These calculated values have been blurred a little, so none is exact.

This section concerns tellurium substituted for germanium or silicon at the interface of Si0.5Ge0.5 grown on Si(110) (1.19×10¹⁴ per cm²) (remark: the alloy is an ordered stand-in), whose impurity energy at the interface relative to the Si interior in approximate hybrid DFT (HSE06) is -0.1 eV.
For the interfacial work of separation for LuPd (110) on CoSi2 (111), the approximate r2SCAN+rVV10 value is about 3.1 J/m².
The valence-band offset (first layer minus the second layer) that approximate HSE06 + spin-orbit coupling assigns to the junction between Al0.8125Ga0.1875As0.875Sb0.125 and Cd0.3125Mg0.6875S0.9375Se0.0625, (110) orientation, at the in-plane lattice constant of Ge is 2.15 eV.
For Sn_Ga or Sn_In at the In0.5Ga0.5As/InP(001) interface (0.72×10¹⁴ per cm²), the approximate DFT (r2SCAN) dopant energy at the interface relative to that in bulk In0.5Ga0.5As is about 0.05 eV.
Estimated migration barrier for 3D percolation for diffusion of interstitial bromine in bixbyite scandia (#206, q = +1) (approximate DFT (r2SCAN)): about 1.90 eV.
In the approximate hybrid DFT (HSE06) description of B on Ga's site next to a vacancy of Ga in wurtzite GaN (P63mc) (remark: B_Ga–v_Ga can rearrange into a lower defect), the binding energy Eb (neutral pair from neutral constituents, energy cost of separating the pair) is 0.25 eV.
We consider β-Ga2O3 (001) with a ScIr overlayer (remark: this method failed its lab check), for which the approximate r2SCAN with HSE06 band edges hole Schottky barrier is 4.39 eV.
The charge-state transition level (+/0) referenced to the VBM that approximate PBE0 assigns to C on N's site next to N on O's site in Si2N2O (Cmc21) is 1.13 eV.
For diffusion of interstitial germanium in β-gallium(III) oxide (#12, q = +2), the approximate hybrid DFT (HSE06) migration barrier along [0 1 0] is 0.67 eV.
For a complex of oxygen-site carbon and silicon-site arsenic in low quartz (silica) (remark: As_Si–C_O(-3) has rearranged away from the named sites; the host may rearrange around As_Si–C_O(-3); As_Si–C_O(-3) may not be converged; As_Si–C_O can rearrange into a lower defect), the charge-state transition level (−/3−) referenced to the VBM at the approximate DFT (r2SCAN) level of theory is about 5.90 eV.
In approximate DFT (r2SCAN), the Eb(sol–vac) (attraction positive) associated with migration of the Ru_Au–V_Au pair in fcc gold (#225) is about -0.01 eV.
Approximate DFT (r2SCAN) puts the partitioning energy (bulk Si0.5Ge0.5 minus bulk Si) for tin substituted for germanium or silicon at the interface of Si0.5Ge0.5 grown on Si(111) (1.95×10¹⁴ per cm²) (remark: the alloy is an ordered stand-in) at 0.00 eV.
For diffusion of interstitial ruthenium in diamond-cubic carbon (#227, q = 0, unpaired electrons: 2) (remark: If the spin changes on the way, to 0 unpaired electrons, the barrier in r2SCAN could be as low as 4.01 eV; If the spin changes on the way, to 0 unpaired electrons, the barrier in HSE06 could be as low as 3.85 eV), the approximate DFT (r2SCAN) migration barrier for 3D percolation is about 4.33 eV.
Method: approximate hybrid DFT (HSE06); property: binding energy Eb (neutral pair from neutral constituents, energy cost of separating the pair); structure: N on O's site next to Na on Mg's site in MgO (Fm-3m); value: 1.47 eV.
Approximate hybrid DFT (HSE06) | F on O's site next to Si on La's site in hexagonal La2O3 (P-3m1) | metastable charge-state transition level (3−/4−) referenced to the VBM | about 4.6 eV
According to approximate hybrid DFT (HSE06), the migration barrier for 3D percolation for S migration by the interstitial mechanism in InP (F-43m, zinc-blende, charge 0) equals about 0.82 eV.
The charge-state transition level (+/0) referenced to the VBM that approximate hybrid DFT (HSE06) assigns to a complex of a hydrogen interstitial defect and titanium-site aluminum in anatase titanium dioxide is 0.5 eV.
Approximate r2SCAN+rVV10 with HSE06 band edges predicts the conduction-band offset (top layer minus the bottom layer) for the LaOBr/SnS vdW heterojunction to be 0.3 eV.
